Approximate values: calculated results with some random noise added.

Applied to Ni2Si on Si(111) (remark: this method failed its lab check), approximate r²SCAN with HSE06 band edges gives the Φ_Bp as about 1.0 eV.
For a system consisting of S for Ge in the film (site 7, with 4 Ti and 1 Ge as neighbours) at a contact of amorphous Ti0.50Ge0.50 on Ge, sample 2, the approximate r²SCAN (VASP, relaxed, force limit: 0.01) electron SBH shift is 0.0 eV.
The value we adopt for the approximate HSE06 E(solute at interface) − E(solute in bulk In0.5Ga0.5P) of Be_Ga or Be_In at the In0.5Ga0.5P/GaAs(001) interface (1.56×10¹⁴ atoms/cm²) is -0.31 eV.
For a calcium divacancy (V_Ca–V_Ca) in alpha-CaF2 (remark: the host may rearrange around v_Ca–v_Ca(0); the host may rearrange around v_Ca(0)), the complex binding energy ((V_Ca-V_Ca)× from V_Ca× + V_Ca×, positive = bound) at the approximate r2SCAN level of theory is 1.29 eV.
For amorphous HfO2 with a crystalline V3Hf overlayer, with 7 interfacial O atoms per nm² (remark: a learned potential made the glass; doubtful), we find the approximate r²SCAN with HSE06 band edges Φ_Bp to be 4.59 eV.
The (+2/+1) thermodynamic transition level above the valence band edge that approximate HSE06 assigns to the Ca-Li pair (Ca_Al–Li_Al) in AlN (remark: the host may rearrange around Ca_Al–Li_Al(+2); the host may rearrange around Ca_Al–Li_Al(+1)) is -0.1 eV.
Within the approximate HSE06 approximation, the complex binding energy ((Ge_In-Ti_In)•• from Ge_In• + Ti_In•, positive = bound) for Ge on In's site next to Ti on In's site in bixbyite In2O3 (Ia-3) takes the value about -0.48 eV.
Our approximate r²SCAN (VASP, mesh ang: 45) estimate of the segregation energy per defect for a Σ27(115) grain boundary in Co with H at interstitial sites 1 and 3 and substitutional Si at the tight site is -0.3 eV.
Within the approximate r2SCAN approximation, the upper bound to the energy barrier for migration in three dimensions for As migration by the interstitial mechanism in ZnO (P63mc, wurtzite, charge +3) (remark: In r2SCAN a form with the displaced host atom further from the guest, or the host further rearranged, lies up to 0.4 eV below the lowest compact form) takes the value about 0.97 eV.
At the approximate r²SCAN+rVV10 with HSE06 band edges level, the CBM of BiOCl relative to MoSSe for a bilayer with BiOCl on top of MoSSe is -1.04 eV.
The short answer is that the approximate PBE0 (+1/0) thermodynamic transition level above the valence band edge for the F-Zn pair (F_O–Zn_In) in bixbyite In2O3 (Ia-3, cubic) is 1.08 eV.
The predicted migration barrier in all three dimensions for Mg migration by the interstitial mechanism in SiGe (F-43m, ordered zinc-blende, charge +2), using approximate HSE06, is about 1.1 eV.
According to approximate HSE06 + spin-orbit coupling, the VBM of Si0.53125Ge0.46875 relative to Si0.96875Sn0.03125 for Si0.53125Ge0.46875/Si0.96875Sn0.03125 on Si(001) equals about 0.35 eV.
Approximate r2SCAN | the F-vacancy pair (F_O–V_O) in theta-Al2O3 (C2/m, monoclinic) | complex binding energy ((F_O-V_O)× from F_O× + V_O×, positive = bound) | 0.83 eV
If you need the complex binding energy (neutral defects, positive = bound) for the In-Si pair (In_Ga–Si_Ga) in GaN, approximate HSE06 gives 0.3 eV.
The table lists the approximate r2SCAN diffusion activation energy Q for Ag migration by the vacancy mechanism in Cu (Fm-3m, fcc, on Cu's site, paired with a vacancy of Cu) as 2.21 eV.
We consider a bilayer with HfSe2 on top of Mo0.5W0.5Te2, for which the approximate r²SCAN+rVV10 with HSE06 band edges CBM of HfSe2 relative to Mo0.5W0.5Te2 is -1.2 eV.
Approximate r²SCAN+rVV10 with HSE06 band edges Φ_Bn for a B2 TbMg(110) contact on rhombohedral Bi4Te3(01-15) (remark: this method failed a lab check: a barrier's change between two metals on one substrate; 4f levels left out): about -0.1 eV.
